Estimated by a model fitted to DFT

| Compound | Symmetry | System | Method | Remark | Result |
|---|---|---|---|---|---|
| m-HfO2 | - | nearest-neighbor V_O–Cu_i pair | ML-HSE06 | shallow levels aren't counted | transition level above valence band (-2/-3) 5.59 eV |
| SrTiO3 | I4/mcm | F migration by the interstitial mechanism, tetragonal, charge -1 | ML-estimated r2SCAN | - | migration barrier 0.96 eV |
| ZnGaInO4 | No. 10 | nearest-neighbor Sn_In–Fe_i pair, alloy in an ordered configuration | estimated HSE06 | - | binding energy (positive if they attract) (Sn_In(+1) + Fe_i(+3) → Sn_In–Fe_i(+4)) -1.27 eV |
| wurtzite ZnO | - | nearest-neighbor Te_O–Li_i pair | ML-predicted HSE06 | shallow levels aren't counted | transition level below conduction band (+2/+1) 2.43 eV |
| cuprite Cu2O | - | interstitial tungsten diffusion, +1 charge state | estimated r2SCAN | - | migration barrier 0.89 eV |
| diamond cubic Si | - | nearest-neighbor Sb_Si–Na_i pair | ML-estimated HSE06 | - | binding energy (positive if they attract) (Sb_Si(+1) + Na_i(+1) → Sb_Si–Na_i(+2)) -0.39 eV |
| wurtzite AlN | - | nearest-neighbor S_N–Al_i pair | ML-predicted HSE06 | shallow levels aren't counted | transition level above valence band (0/-1) 5.59 eV |
| h-BN | P63/mmc | Hf on B's site next to Mn on B's site | estimated HSE06 | shallow levels aren't counted | transition level above valence band (0/-1) 4.48 eV |
| 4H-SiC | - | nearest-neighbor As_C–Y_Si pair | estimated HSE06 | - | binding energy (positive if they attract) (As_C(+1) + Y_Si(+1) → As_C–Y_Si(+2)) 0.19 eV |
| alpha-quartz GeO2 | No. 152 | nearest-neighbor Y_Ge–Zr_Ge pair | ML-estimated HSE06 | - | binding energy (positive if they attract) (Y_Ge(+1) + Zr_Ge(0) → Y_Ge–Zr_Ge(+1)) 0.7 eV |
| hexagonal GaN | - | nearest-neighbor Ga_i–H_i pair | ML-predicted HSE06 | - | binding energy (positive if they attract) (Ga_i(+3) + H_i(+1) → Ga_i–H_i(+4)) -0.98 eV |
| alpha-Al2O3 | - | nearest-neighbor Ca_Al–Te_O pair | ML-predicted HSE06 | shallow levels aren't counted | transition level below conduction band (+3/+2) 6.77 eV |
| monoclinic ZrO2 | No. 14 | nearest-neighbor B_Zr–Cd_Zr pair | estimated HSE06 | - | binding energy (positive if they attract) (B_Zr(0) + Cd_Zr(0) → B_Zr–Cd_Zr(0)) 1.27 eV |
| zinc-blende InP | - | migration of the Cl_P–V_P pair, +1 charge state | ML-r2SCAN | - | migration barrier 2.2 eV |
| β-Si3N4 | - | nearest-neighbor V_N–O_i pair | ML-predicted HSE06 | - | binding energy (positive if they attract) (v_N(-1) + O_i(-2) → v_N–O_i(-3)) 0.35 eV |
| zinc-blende BAs | - | nearest-neighbor As_B–Ba_B pair | ML-HSE06 | shallow levels aren't counted | transition level above valence band (+1/0) 1.34 eV |